Predictions of a model fitted to DFT (not simulated directly)

* amorphous SiO2/HfO2 gate stack with 75% Zr–25% Tb oxide dipole layer: ML-r2SCAN (remark: a learned potential made the glass; this method failed a lab check; the HfO2 is largely crystalline) ΔV_T -0.163 V
* amorphous SiO2/HfO2 with an oxide layer of 50% Dy and 50% Ta, at 10.9×10¹⁴ cations/cm²: ML-r2SCAN (remark: a learned potential made the glass; this method failed a lab check; the HfO2 is largely crystalline) ΔV_T -0.175 V
* amorphous SiO2/HfO2 gate stack with 75% Eu–25% Mo oxide dipole layer: ML-r2SCAN (remark: a learned potential made the glass; this method failed a lab check; the HfO2 is largely crystalline) ΔV_T -0.334 V
* a-SiO2/aluminum oxide/a-HfO2 heterostructure: ML-r2SCAN (remark: a learned potential made the glass; this method failed a lab check; the HfO2 is largely crystalline) ΔV_T 0.200 V